Machine-learning estimates for possibly hypothetical materials.

Task: estimate the ML model of the study of adsorption in HSE06+D4 (starting from r2SCAN's structures) result for the (111) surface plane of Ir3Co2Fe3 [Pmmm].
Answer: adsorption energy ΔE_H calculated with HSE06+D4 -0.89 eV

Task: estimate the ML-r2SCAN+rVV10 result for C41H10N11Te38 glass (ρ = 2.044 g/cm³) (remark: a learned potential made the glass).
Answer: elastic modulus 44.0 GPa

Task: estimate the ML-r2SCAN+rVV10 result for Cu2Sr3Ba [C2/m].
Answer: plasma energy 2.19 eV

Q: What does ML-r2SCAN give for VPd3 in contact with InAlP2 (001)?
A: The interface energy per unit area is 0.00 J/m2.